Estimates, from a fitted model

Columns: ML-estimated effective mass of electrons [m₀]; ML-estimated hardness [GPa]
KHgSb0.8P0.2 0.056, 1.19
KCuMg9Sb7 (potassium copper magnesium antimonide) 0.51, 2.20
SbI 0.22, 0.68
InBCuO4 7.6, 9.1
Ba3Ga4Te9 (P-1) 0.32, 1.44
Pb0.54Sn0.46Se 0.067, 0.53
Tl3SbSe3 0.33, 0.58
Ba0.88Sr1.12SnO4 (barium strontium tin oxide) (No. 139) 0.43, 6.1
KCdSb (potassium cadmium antimonide) 0.09, 1.21
ZrBr2.945Cl0.155 1.5, 1.39
Na3BiCl6 (sodium bismuth chloride) 1.8, 0.63
AlCuB5O10 12, 18.6
GaNi2O5Y 0.65, 9.2
Rb0.25Cs0.75I (rubidium cesium iodide) (No. 225) 0.37, 0.167
CsHgSb (cesium mercury antimonide) 0.08, 1.13
ordered Al0.2In0.3Ga0.5As 0.063, 5.4